Surrogate-model predictions

surrogate HSE06 gives a single La atom replacing Hf and Sc occupying one Hf site side by side in Hf0.5Zr0.5O2 in hafnia's polar orthorhombic form, with Hf and Zr in alternate (001) planes (remark: shallow levels aren't counted) a E(+2/+1) − E_VBM of 0.44 eV.